Sr4Al2Bi3As3Pd8 [P2, No. 3] by ML-DFT-r2SCAN -> enthalpy of formation -0.78 eV atom⁻¹
non-crystalline germanium-arsenic-selenium (56 at.% Ge, 22 at.% As and 22 at.% Se) by ML-r2SCAN with HSE06's shift (remark: a learned potential made the glass; this method failed a lab check) -> estimated optical band gap (Tauc) 0.50 eV
RuAl(110) in contact with HfSiO4(101) (zircon type) by ML-r2SCAN+rVV10 (remark: this method failed a lab check) -> ideal work of separation 1.43 J m-2
amorphous As62Ta38 oxide by an ML model of a learned potential -> ρ 4.87 g cm⁻³